Machine-learning estimates for materials that may not exist (not simulated directly):

Be4Ga5Ni3O16 (space group C2/m), (001) slab by ML-DFT (r2SCAN) => ionization energy 6.31 eV
Cd2Ge3Mg4 (space group R-3) by ML-DFT (PBEsol) => bulk modulus 54 GPa
HgMgTe2 (space group R3m), (10-11) slab by ML-DFT (r2SCAN) => ionization energy 5.51 eV
Pd(001) coating on LiF(110) (rock salt structure) by ML-r²SCAN+rVV10 with HSE06 band edges => electron barrier 6.37 eV
Ca23NbO32RbZr3 (space group Fmm2) by ML-r²SCAN0 => electronic permittivity 3.12
FO3TlU (space group P21/m) by ML-DFT (r2SCAN) => formation energy -2.85 eV per atom
1L-MoSSe (Se side down)/TaC(100) interface by ML-r²SCAN+rVV10 with HSE06 band edges (remark: this method failed a lab check) => electron barrier 0.38 eV
Ti3O3N2 (space group Cmcm), Al on Ti's site by ML-hybrid DFT (HSE06) (remark: further charges may be stable) => transition level above valence band (0/-1) 0.33 eV
As6Mg4O12S (space group I-43m) by ML-DFT (r2SCAN) => electron effective mass 1.37 electron masses
KMoNaO4 (space group Pnma) by ML-hybrid DFT (HSE06) => estimated band gap 6.07 eV
trigonal IrGe4(0001) deposited on cubic Si(111) by ML-r²SCAN+rVV10 with HSE06 band edges (remark: this method failed a lab check) => electron barrier 0.60 eV
C12H17IO3 (space group P-1) by ML-DFT (r2SCAN) => electronic permittivity by r2SCAN 2.73
Sn (space group Fd-3m), single silicon impurity atom by ML-DFT (r2SCAN) => heat of solution from its element 0.75 eV
amorphous La0.7B0.3O1.09N0.27 on 4H-SiC by ML-r²SCAN with hybrid band edges (remark: a learned potential made the glass; this method failed a lab check) => electron barrier 0.39 eV
Ni4P2Sm (space group P42/mnm), interchange of one Sm atom and one P atom, charge: 0 by ML-DFT (r2SCAN) => energy to exchange two nearby atoms 4.52 eV
AlLiO2 (space group Ia-3d) by ML-DFT (r2SCAN) => electronic permittivity 2.48
Si(001)–PdIn interface by ML-DFT (r2SCAN) => interface energy 0.67 J/m²
FSTb (space group P21/c) by ML-r²SCAN+rVV10 (remark: 4f levels left out) => estimated band gap 2.93 eV
In0.5Ga0.5As0.4375P0.5625/InxGa1−xAs (x = 0.75), coherently strained to (001)-oriented AlP0.6875Sb0.3125 by ML-HSE06 with spin–orbit coupling (remark: this method failed a lab check) => hole barrier from the first layer into the second -0.42 eV
F6KRhTl (space group P312) by ML-DFT (r2SCAN) => formation energy -2.14 eV per atom
non-crystalline Ti–La–Al–Nb–O (16.8 at.% Ti, 8.9 at.% La, 7.9 at.% Al, 2.1 at.% Nb and 64.2 at.% O) by ML-r²SCAN+rVV10 (remark: a learned potential made the glass) => formation energy -3.43 eV/atom
Ag3GaAl5 (space group P3m1) by ML-DFT (r2SCAN) => formation energy 0.02 eV per atom
GeHfRh (space group Pnma), (210) slab by ML-DFT (r2SCAN) => work function 4.40 eV
CuHAsO4·H2O (space group P-1) by ML-r²SCAN+U (remark: without LO-TO splitting) => highest zone-center phonon 3561 cm⁻¹